InGa₂As₃ [Cc], (010) surface plane / ML-r²SCAN / VBM depth below vacuum: 5.15 eV
BrF5 [I4], (120) surface / ML-r²SCAN / VBM depth below vacuum: 9.61 eV
CsAsTeO₆ [P312], (0001) surface plane / ML-r²SCAN / VBM depth below vacuum: 5.06 eV
K₂NaScBi₂ [Ibam], (112) surface plane / ML-r²SCAN / VBM depth below vacuum: 3.22 eV
Sr₄V₂O₉ [P-3c1], (0001) surface plane / ML-r²SCAN / VBM depth below vacuum: 2.85 eV
Be₄GeN₄ [Pmm2], (010) surface plane / ML-r²SCAN / VBM depth below vacuum: 5.65 eV
YZrF₇ [P2₁], (001) surface plane / ML-r2SCAN+rVV10 / VBM depth below vacuum: 10.27 eV
K₂AgVSe₄ [Fddd], (111) surface plane / ML-r²SCAN / VBM depth below vacuum: 4.34 eV
K2NaSbO4 [P4/mmm], (101) surface / ML-r²SCAN / VBM depth below vacuum: 3.80 eV
Na₃LaU₂Te₆ [C2/m], (401) surface plane / ML-r2SCAN+rVV10 / VBM depth below vacuum: 3.67 eV
SrCdBiI [P2₁/c], (110) surface plane / ML-r2SCAN+rVV10 / VBM depth below vacuum: 4.20 eV
GdIn2I4 [P42/mbc], (110) surface / ML-r²SCAN / VBM depth below vacuum: 4.98 eV
ordered In₀.₀₆₂₅Ga₀.₉₃₇₅N [Im-3m], (110) surface plane / ML-r²SCAN / VBM depth below vacuum: 5.15 eV
Na₂NpTaN₄ [P2/m], (001) surface plane / ML-r²SCAN / VBM depth below vacuum: 1.42 eV
ZnGa₂S₄ [R32], (02-21) surface plane / ML-r²SCAN / VBM depth below vacuum: 6.32 eV
YCuNiS₄ [Pc], (110) surface plane / ML-r2SCAN+rVV10 / VBM depth below vacuum: 5.42 eV
AgTaMoS₄ [Pmma], (210) surface plane / ML-r2SCAN+rVV10 / VBM depth below vacuum: 5.12 eV
In3GaP4 [I-42m], (102) surface / ML-r2SCAN+rVV10 / VBM depth below vacuum: 5.49 eV
ordered MgSe₀.₇₅S₀.₂₅ [P-43m], (100) surface plane / ML-r²SCAN / VBM depth below vacuum: 6.13 eV
RbNa₂I₃ [Pm], (011) surface plane / ML-r²SCAN / VBM depth below vacuum: 5.82 eV
In₂TeSe₄ [C2/m], (20-1) surface plane / ML-r2SCAN+rVV10 / VBM depth below vacuum: 5.39 eV
Ni2Cr2Hf2O9 [P-3c1], (01-12) surface / ML-r2SCAN+U / VBM depth below vacuum: 5.29 eV
CaV₅O₇ [P2₁], (100) surface plane / ML-r²SCAN / VBM depth below vacuum: 2.51 eV
Ag5SnBrS7 [P21], (101) surface / ML-r²SCAN / VBM depth below vacuum: 5.59 eV
NaNiO₂ [R-3m], (10-10) surface plane / ML-r²SCAN / VBM depth below vacuum: 3.91 eV
BaCaSbBr [P4/nmm], (112) surface plane / ML-r²SCAN / VBM depth below vacuum: 3.71 eV
Sr₃NiP₂ [Pnma], (010) surface plane / ML-r2SCAN+rVV10 / VBM depth below vacuum: 2.38 eV
Sr₆Ti₄V₂Sn₃O₂₅ [P1], (11-1) surface plane / ML-r²SCAN / VBM depth below vacuum: 6.06 eV
YSF [Cmcm], (010) surface plane / ML-r²SCAN / VBM depth below vacuum: 6.12 eV
Rb₃AsSe₄ [Pnma], (010) surface plane / ML-r²SCAN / VBM depth below vacuum: 4.06 eV
YVO₄ [P4/nbm], (100) surface plane / ML-r²SCAN / VBM depth below vacuum: 7.63 eV
C₂O₅F₂ [P4₁2₁2], (112) surface plane / ML-r²SCAN / VBM depth below vacuum: 9.01 eV